Surrogate-model predictions

[ML-estimated HSE] monoclinic HfO2 (P21/c), Fe on Hf's site next to Sc on Hf's site: complex binding energy ((Fe_Hf-Sc_Hf)^{2+} from Fe_Hf^{1+} + Sc_Hf^{1+}, isolated defects minus complex) = 0.17 eV